InP/AlAs1−xSbx (x = 0.3125) grown on GaAs(001) by ML-HSE06+SOC (remark: this method failed a lab check) -> ΔEc (second layer relative to the first layer) 0.26 eV
SrHf4N6 in Cmcm by ML-r2SCAN -> ΔHf -1.83 eV per atom
(0001) trigonal Mn2Li14O9 surface in P-3, trigonal, from the bulk band edges by ML-r2SCAN+U -> ionization potential 2.96 eV
RbAgF6 in R-3m by ML-r2SCAN -> predicted bandgap 1.98 eV
hexagonal C (carbon) in P6_3/mmc, hexagonal, single indium impurity atom by ML-r2SCAN+rVV10 -> solution energy E_sol (elemental solute reference) 7.61 eV
hexagonal AgBa5P3 in P6_3/mcm, hexagonal by ML-r2SCAN+rVV10 -> average linear thermal expansivity at room temperature 16.6 10⁻⁶/K
amorphous La18Ni75P7 alloy by ML-r2SCAN (remark: a learned potential made the glass; the modulus is about 15% above a fully relaxed glass's) -> modulus of elasticity 81 GPa
LaScxY1−xO3 (x = 0.5)/PbSnO3 grown on K0.5Na0.5NbO3(001) by an ML model of a dielectric-dependent hybrid+SOC (remark: this method failed a lab check) -> ΔEc (second layer relative to the first layer) -2.97 eV
monoclinic NiCo2O4 (nickel cobaltite) in Cm, monoclinic by ML-r2SCAN+U -> ΔHf -1.18 eV per atom
a-Si0.84Sc0.16OxNy (N/(N+O) = 0.1) by ML-r2SCAN (remark: a learned potential made the glass) -> predicted band gap (tail states included) 3.73 eV
CaAl2Te2Se2 in Cccm, (100) surface, from the bulk band edges by ML-r2SCAN+rVV10 -> ionization potential 5.96 eV
cubic OsTcTa2 in Fm-3m, cubic by ML-r2SCAN -> shear modulus 129 GPa
monoclinic GdVO4 (gadolinium vanadate) in C2/c, monoclinic by ML-HSE06 -> high-frequency dielectric constant 4.27
LiCa6Zn4ScS12 in C2, (10-2) surface by ML-r2SCAN+rVV10 -> γ_surf 0.71 J/m2
Si-terminated La2SiO5 (010) with a Cr (110) overlayer by ML-r2SCAN+rVV10 with HSE06 band edges -> Schottky barrier to the conduction band 1.84 eV
a-Si0.54Zr0.25Al0.21OxNy (N/(N+O) = 0.45) by ML-r2SCAN (remark: a learned potential made the glass) -> total dielectric constant (electronic + ionic) 11.4
film of Re3W on a-Al2O3 by ML-r2SCAN (remark: a learned potential made the glass) -> unrelaxed W_sep 2.39 J/m2
(010) orthorhombic RuNiCa2O5 surface in Pmm2, orthorhombic by ML-r2SCAN -> ionization potential 4.33 eV
rhombohedral YScBi2O6 in R3m, rhombohedral by ML-r2SCAN -> shear modulus 32.7 GPa
(010) orthorhombic Ga2Mg3P4 surface in Pbam, orthorhombic by ML-r2SCAN -> DFT-r2SCAN adsorption energy of atomic sulfur -0.96 eV
4H-SiC (000-1)–Ti2AlC interface by ML-r2SCAN with HSE06 band edges (remark: this method failed a lab check) -> Schottky barrier to the conduction band 0.48 eV
cubic InP (100) with a fcc Pt (111) overlayer by ML-r2SCAN+rVV10 (remark: this method failed a lab check) -> work of separation (WoS) 3.20 J/m2
tetragonal TiGa3 (112) on an orthorhombic BaPdS2 (110) substrate by ML-r2SCAN+rVV10 with HSE06 band edges (remark: this method failed a lab check) -> Schottky barrier to the conduction band 0.03 eV
monoclinic Sn3Ag3Ga3Tl2S15 in P2_1, monoclinic by ML-r2SCAN -> predicted bandgap 1.19 eV
NaLiSbAsO6 in R3, (10-14) surface, from the bulk band edges by ML-r2SCAN -> ionization potential 7.89 eV
BeGeAsP in I212121, (011) surface, from the bulk band edges by ML-r2SCAN -> ionization potential 4.81 eV
hexagonal HoGa2 (holmium digallide) in P6/mmm, hexagonal, neutral gallium-site vacancy (V_Ga), μ_Ga at the Ga-rich limit by ML-r2SCAN -> E_form 1.83 eV
monoclinic MoGaLi2O4 in P2/c, monoclinic by ML-r2SCAN+U -> mh 5.3 m_0
hexagonal Sc2GeN in P6_3/mmc, hexagonal, neutral germanium-site vacancy (V_Ge), μ_Ge at the Ge-rich limit by ML-r2SCAN -> E_form 1.91 eV
a-As29Ga20Se51 by ML-r2SCAN+D3 (remark: a learned potential made the glass) -> formation energy -0.27 eV per atom
I4/mmm ZrAl3(001) on R3m BaTiO3(11-20) by ML-r2SCAN+rVV10 (remark: this method failed a lab check) -> work of separation (WoS) 1.71 J/m2
(11-20) rhombohedral AlIr4Mn2Si surface in R-3m, rhombohedral by ML-r2SCAN -> work function φ 4.95 eV